Estimates, from a fitted model

For each compound: ML-estimated average volume per atom [Å³]; ML-estimated shear modulus [GPa]; ML-estimated melting point T_m [kelvin]
Ba0.561Eu0.44TiO2.87 = 12.57 91 1957
K2Si3GeO9 = 13.15 49.2 1392
SrSmLiS3 = 22.9 31.5 1725
HoCuRe2O8 = 12.67 46.5 1337
Tb3SnO = 21.9 45.8 2049
CdBe2Te3 = 25.5 27.0 1335
Ce4ZnRh = 26.9 17.3 879
Li2F6P6O7 = 15.39 7.8 421
Ni1.6Mg0.4SiO4 = 9.88 83 1869
ScSI = 29.0 16.6 1503
H11NO6Pt = 8.53 12.0 501
CuS3Br = 23.0 10.9 534
Sn2IF0.9H2.1 = 22.4 7.6 419
thallium oxyfluoride = 13.60 34.2 1121
Cs3CrC6N6 [Pbcn] = 22.0 8.7 698
Zn2GeS4 = 21.1 26.6 1314
SeF6 = 14.77 4.27 154
Cs2CdCl0.16Br3.84 [No. 11] = 39.6 5.3 765
Pd3Fe4Ge3SO12 = 12.73 41.2 1431
Cu2H3N11 = 11.52 7.2 395
Na2ZnCrF7 = 12.50 27.9 1114
Ba(AlH)2 = 18.56 34.6 1111
Na2MoH4Se6 = 21.6 6.3 552
MgAg2SnSe4 = 26.7 13.2 1119